Properties predicted by machine learning for real and hypothetical materials (not first-principles results).

ML-r2SCAN+rVV10 with HSE06 band edges run on trigonal HfSe2(0001) covered by rhombohedral Ti8C5(0001) (remark: this method failed a lab check) finished: Φ_Bn = 0.06 eV
ML-r²SCAN run on C4H10K2O12P4Zn2 in P-1, triclinic (remark: without LO-TO splitting) finished: ω_max(Γ) = 3318 cm-1
ML-HSE06 run on Na2SrTa2O7 in Cmcm finished: electronic contribution to the dielectric constant = 3.78
ML-r2SCAN+rVV10 run on amorphous Ge48Zn22Te30 (remark: a learned potential made the glass) finished: formation energy E_f = -0.03 eV per atom
ML-HSE06 with spin-orbit coupling where it matters, over all directions run on Al2 Be2 N4 Zn1 in P-3m1, trigonal finished: CBM effective mass = 0.40 m0
ML-r²SCAN run on O1 Pa4 in P2/c, monoclinic finished: estimated electronic band gap = 0.00 eV
ML-r2SCAN+rVV10 run on Ac5 Ag1 S4 in P4/mmm, tetragonal, (110) slab finished: surface energy γ = 0.76 J/m²
ML-r²SCAN run on O6 Pd2 Sr1 W1 in Cm, monoclinic finished: hole effective mass = 2.27 m0
ML-r2SCAN with HSE06's shift run on a-Si0.61Ti0.24La0.15Ox (remark: a learned potential made the glass; this method failed a lab check) finished: estimated Tauc bandgap E_g = 4.64 eV
ML-r²SCAN run on Ag1 Au9 Hf2 in P4/mmm, tetragonal finished: Drude plasma energy ħΩ_p = 4.36 eV
ML-r²SCAN run on Al3 Cu2 Ni1 Ta2 Y1 in Amm2, orthorhombic finished: ΔH_f = -0.39 eV per atom
ML-HSE06 run on Hg1 Se6 Ta2 in Pbcn, orthorhombic finished: estimated electronic band gap = 1.07 eV
ML-r²SCAN run on RbK2Cu3As2 in R-3m, (01-12) surface finished: ionization potential = 2.32 eV
ML-r2SCAN+rVV10 run on TiAl(101) on Li3PO4(010) (lithiophosphate structure) (remark: this method failed a lab check) finished: interface separation energy = 0.66 J/m²
ML-HSE06 run on O9 Pr3 Re2 in P-1, triclinic (remark: without LO-TO splitting) finished: ω_max(Γ) = 810 cm-1
ML-HSE06 + SOC run on AlAs0.8125Sb0.1875/In0.6875Al0.3125As on GaP0.5625Sb0.4375(001) (remark: this method failed a lab check) finished: valence-band edge of AlAs0.8125Sb0.1875 above that of In0.6875Al0.3125As = -0.25 eV